Estimates for ideal, clean interfaces

ML-estimated r²SCAN+rVV10 predicts that a Re(0001) coating on Y2SiO5(−111) (remark: this method failed a lab check: a work of adhesion's change between two substrates) has a work of separation (WoS) of 1.23 J/m2.

ML-estimated r²SCAN+rVV10 gives a tetragonal Ta3B2(110)/orthorhombic CaCl2(110) stack (remark: this method failed a lab check: work of separation) a work of interfacial separation of 1.01 J/m2.

ML-estimated r²SCAN+rVV10 predicts that a hexagonal WB2(10-12)/cubic NaBr(100) stack (remark: this method failed a lab check: work of separation) has a work of interfacial separation of 0.64 J/m2.

ML-estimated r²SCAN+rVV10 predicts that a cubic YB6(110)/rhombohedral B(11-20) stack (remark: this method failed a lab check: work of separation) has a work of interfacial separation of 2.5 J/m2.